Values estimated by a neural network for possibly hypothetical materials (not simulated directly).

[ML-QSGW] orthorhombic Cs1 In2 Sb2 (space group Immm): estimated energy band gap = 0.4 eV
[ML-HSE06] orthorhombic Cd1 La1 Rb1 Se3 (space group Cmcm): estimated energy band gap = 3.0 eV